Calculated results with some random noise added

crystal & space group & system & theory & remark & result \\
\hline
hexagonal La2O3 & - & Ge substituting for La next to an O_i interstitial & approximate HSE06 & - & +3/+2 thermodynamic level (from VBM) 0.48 eV \\
zinc-blende InP & F-43m & nearest-neighbor pair of Mg in place of one In atom and substitutional C on the P sublattice & approximate HSE06 & - & fixed-charge binding energy (q = -2) -0.38 eV \\
α-Al2O3 & - & Mg_Al-Cu_i pair & approximate HSE06 & Mg_Al–Cu_i can rearrange into a lower defect & ε(+1/0) referenced to the valence band edge 3 eV \\
wurtzite GaN & - & complex of substitutional Mn on the Ga site and B substituting for Ga at nearest-neighbour separation & approximate HSE06 & - & binding energy when E_F lies at the valence band's top 0.27 eV \\
wurtzite AlN & P63mc & nearest-neighbour configuration of the O-on-N substitution and one H atom in an interstitial position & approximate HSE06 & at or just beyond a band edge in HSE06 & 0/-2 level relative to the VBM 5.49 eV \\
4H-SiC & - & one N atom in place of a host C atom with a single B atom replacing Si as its nearest neighbour & approximate HSE06 & - & binding energy (positive if they attract) (B_Si(-1) + N_C(+1) → B_Si–N_C(0)) 0.77 eV \\
monoclinic HfO2 & - & substitutional Sc on the Hf site with the F-on-O substitution as its nearest neighbour & approximate HSE06 & at or just beyond a band edge in HSE06 & depth of the -1/-2 level below the CBM -0.04 eV \\
diamond & - & Be on the C sublattice adjacent to one C atom in an interstitial position & approximate HSE06 & Be_C–C_i(+2) has rearranged away from the named sites & binding energy of the pair in charge state +2 10.76 eV \\
rhombohedral LaAlO3 & R-3c & V_Al-V_O complex & approximate HSE06 & the host may rearrange around v_Al–v_O(+1) & transition level below conduction band (+1/-1) 4.45 eV \\
c-In2O3 & - & empty O lattice site adjacent to substitutional Zr on the In site & approximate HSE06 & - & transition level above valence band (+2/+1) 1.98 eV \\
monoclinic Ga2O3 & - & H atom at an interstitial site beside Ca at a Ga site & approximate HSE06 & - & binding energy, neutral complex from neutral partners 3.89 eV \\
Pt & Fm-3m & interstitial H atoms, fcc & approximate r2SCAN & - & activation energy for migration (in all three dimensions) 0.41 eV \\